Output of a DFT surrogate for possibly hypothetical materials:

crystal & space group & method & vibrational contribution to the free energy at 100 K [meV per atom] \\
\hline
NaCaVO$_4$ & Cmcm & ML-r2SCAN meta-GGA & 64 \\
Sb$_2$TePt$_2$Se & R3m & ML-r2SCAN meta-GGA & 15 \\
SrLiSeF & I4/mmm & ML-r2SCAN meta-GGA & 34 \\
Mg$_2$CaHfS$_6$ & R3 & ML-r2SCAN+U & 35 \\
LiGaGeTe$_4$ & I$\bar{4}$ & ML-r2SCAN+rVV10 & 19 \\
BiCuO3 & Pnma & ML-r2SCAN meta-GGA & 58 \\
MgHfF$_6$ & Fm$\bar{3}$m & ML-r2SCAN meta-GGA & 48 \\
Zr$_2$TeSe$_2$ & Immm & ML-r2SCAN+rVV10 & 20 \\
SrBiCuS$_3$ & P2$_1$/m & ML-r2SCAN meta-GGA & 21 \\
Cs$_3$ScCl$_6$ & P$\bar{3}$1c & ML-r2SCAN+rVV10 & 14 \\
Bi$_3$Ga & Pmmm & ML-r2SCAN meta-GGA & 0 \\
Ag$_4$BeAlSi$_4$O$_{12}$Cl & I$\bar{4}$ & ML-r2SCAN meta-GGA & 79 \\
Y$_2$HfZr$_6$Sb$_2$P$_4$ & I4/mmm & ML-r2SCAN meta-GGA & 31 \\
MgTi$_2$O$_5$ & Cmcm & ML-r2SCAN meta-GGA & 73 \\
Rb$_5$SnP$_3$ & Pnma & ML-r2SCAN meta-GGA & 12 \\
LiScAs$_2$O$_7$ & C2 & ML-r2SCAN meta-GGA & 74 \\
CuNbO$_3$ & C2/m & ML-r2SCAN meta-GGA & 60 \\
Cu3As2O6 & Pbam & ML-r2SCAN meta-GGA & 59 \\
K$_2$CaZn$_2$SiAs$_4$ & P2$_1$2$_1$2$_1$ & ML-r2SCAN+rVV10 & 24 \\
ZnBe4Se4S & P21 & ML-r2SCAN+rVV10 & 55 \\
Hg3BeS4 & I-42m & ML-r2SCAN meta-GGA & 29 \\
Ba$_3$ZnGeN$_4$ & P$\bar{3}$m1 & ML-r2SCAN meta-GGA & 42 \\
AgCd2AlTe4 & Cm & ML-r2SCAN+rVV10 & 12 \\
ScWO$_4$ & Cmmm & ML-r2SCAN+U & 69 \\
ZnAuF7 & Pmma & ML-r2SCAN+rVV10 & 50 \\
Sr3Al2WO9 & Cm & ML-r2SCAN meta-GGA & 66 \\
SrIn$_2$TeSe$_3$ & P1 & ML-r2SCAN+rVV10 & 13 \\
CsCaDySe$_3$ & Pbam & ML-r2SCAN meta-GGA & 15 \\
La$_3$MgSn$_5$ & P6$_3$/mcm & ML-r2SCAN+rVV10 & 11 \\
AlIrTe & P213 & ML-r2SCAN meta-GGA & 31 \\
NiSnTeO$_6$ & P$\bar{3}$1c & ML-r2SCAN+U & 73 \\
Ca$_5$Al$_2$Ga$_{15}$Co$_6$ & Pmmm & ML-r2SCAN meta-GGA & 28 \\